Machine-learning estimates, not calculations

Task: estimate the surrogate r²SCAN+rVV10 result for Fm-3m LaH2(111) on I4/m Nb5Se4(100).
Answer: W_sep 1.1 J m⁻²

Q: What does surrogate r²SCAN+rVV10 give for Pb (001) in contact with molybdenum disilicide-type MoSi2 (101) (remark: this method has passed no lab check, and failed one on pairs that react)?
A: The W_sep is 1.4 J m⁻².

Q: What does surrogate r²SCAN+rVV10 give for a film of trigonal TiTe2 (0001) on WC-type ZrTe (10-10)?
A: The W_sep is 0.3 J m⁻².

Task: estimate the surrogate r²SCAN+rVV10 result for a film of orthorhombic PtGe2 (110) on trigonal SrZn2As2 (0001) (remark: this method failed a lab check: work of separation).
Answer: W_sep 0.8 J m⁻²

Q: What does surrogate r²SCAN+rVV10 give for a film of orthorhombic Ge2ON2 (110) on hexagonal BN (0001)?
A: The W_sep is 0.4 J m⁻².

Q: What does surrogate r²SCAN+rVV10 give for Pm-3n Cr3Si(110) on Cmcm HfGe2(010)?
A: The W_sep is 4.3 J m⁻².

Q: What does surrogate r²SCAN+rVV10 give for a film of L12 Ni3Si (110) on full-Heusler Co2FeSi (110)?
A: The W_sep is 4.7 J m⁻².

Task: estimate the surrogate r²SCAN+rVV10 result for Pnma NiGe(101) on Fd-3m YRh2(110).
Answer: W_sep 3.6 J m⁻²

Q: What does surrogate r²SCAN+rVV10 give for a film of CrSi2-type TaGe2 (0001) on orthorhombic Ca2Ge (100) (remark: this method failed a lab check: work of separation)?
A: The W_sep is 1.5 J m⁻².

Task: estimate the surrogate r²SCAN+rVV10 result for a film of NaCl-type LiI (110) on cubic CdSe (100).
Answer: W_sep 0.3 J m⁻²

Q: What does surrogate r²SCAN+rVV10 give for I4/mcm Pt3Ge(101) on R-3 MgPSe3(0001) (remark: this method failed a lab check: work of separation)?
A: The W_sep is 0.7 J m⁻².

Q: What does surrogate r²SCAN+rVV10 give for a film of face-centered cubic Al (100) on trigonal Nd2O2Se (01-11) (remark: this method failed a lab check: work of separation)?
A: The W_sep is 0.9 J m⁻².

Task: estimate the surrogate r²SCAN+rVV10 result for a film of cotunnite-type BaH2 (001) on wurtzite CuI (10-10).
Answer: W_sep 1 J m⁻²

Task: estimate the surrogate r²SCAN+rVV10 result for a film of hexagonal SrPd5 (10-10) on full-Heusler Co2MnGe (111).
Answer: W_sep 4.1 J m⁻²

Q: What does surrogate r²SCAN+rVV10 give for a film of tetragonal Pt2Si (101) on cubic Laves phase NdMg2 (110)?
A: The W_sep is 3 J m⁻².

Q: What does surrogate r²SCAN+rVV10 give for a film of cubic Ir (110) on orthorhombic CaTiO3 (001) (remark: this method failed a lab check: work of separation)?
A: The W_sep is 1.9 J m⁻².

Q: What does surrogate r²SCAN+rVV10 give for a film of orthorhombic KAs (010) on orthorhombic Ag2GeS3 (010)?
A: The W_sep is 0.6 J m⁻².

Q: What does surrogate r²SCAN+rVV10 give for a film of cubic Mo3Ge (100) on hexagonal SrIn2P2 (0001) (remark: this method failed a lab check: work of separation)?
A: The W_sep is 2.8 J m⁻².

Task: estimate the surrogate r²SCAN+rVV10 result for a film of tetragonal Ba2CaWO6 (001) on rhombohedral CuFeO2 (01-12).
Answer: W_sep 1.6 J m⁻²

Q: What does surrogate r²SCAN+rVV10 give for a film of cubic TmAu (100) on hexagonal BaAg5 (11-21)?
A: The W_sep is 2.2 J m⁻².

Task: estimate the surrogate r²SCAN+rVV10 result for a film of antifluorite Ir2P (111) on cubic Si (111) (remark: this method failed a lab check: work of separation).
Answer: W_sep 3.5 J m⁻²

Task: estimate the surrogate r²SCAN+rVV10 result for a film of monoclinic TaSb2 (10-1) on cubic RuTe2 (100) (remark: this method failed a lab check: work of separation).
Answer: W_sep 1 J m⁻²

Task: estimate the surrogate r²SCAN+rVV10 result for Pm-3m SrMg(111) on P6/mmm YSi2(10-11).
Answer: W_sep 1.5 J m⁻²

Q: What does surrogate r²SCAN+rVV10 give for Fm-3m Ag(100) on P4/mbm YB4(110)?
A: The W_sep is 2.3 J m⁻².

Task: estimate the surrogate r²SCAN+rVV10 result for a film of face-centered cubic Rh (110) on cubic PbTiO3 (100) (remark: this method failed a lab check: work of separation).
Answer: W_sep 2 J m⁻²

Task: estimate the surrogate r²SCAN+rVV10 result for Ta (110) in contact with FeB-type TiSi (001) (remark: this method has passed no lab check, and failed one on pairs that react).
Answer: W_sep 3.9 J m⁻²

Task: estimate the surrogate r²SCAN+rVV10 result for a film of orthorhombic Fe3Al2Si4 (010) on tetragonal TiAl (101).
Answer: W_sep 3 J m⁻²

Q: What does surrogate r²SCAN+rVV10 give for a film of cubic YZn (110) on layered perovskite Ca3Ti2O7 (110) (remark: this method failed a lab check: work of separation)?
A: The W_sep is 1.5 J m⁻².

Task: estimate the surrogate r²SCAN+rVV10 result for a film of orthorhombic TiSi (110) on tetragonal WO3 (001) (remark: this method failed a lab check: work of separation).
Answer: W_sep 1.6 J m⁻²

Task: estimate the surrogate r²SCAN+rVV10 result for a film of cubic BaO (100) on cubic perovskite KTaO3 (110).
Answer: W_sep 0.6 J m⁻²

Task: estimate the surrogate r²SCAN+rVV10 result for P63/mmc Ti(10-10) on P21/c La2Si2O7(001) (remark: this method failed a lab check: work of separation).
Answer: W_sep 1.8 J m⁻²

Task: estimate the surrogate r²SCAN+rVV10 result for a film of A15 Nb3Te (100) on rhombohedral HgIn (01-12).
Answer: W_sep 2.4 J m⁻²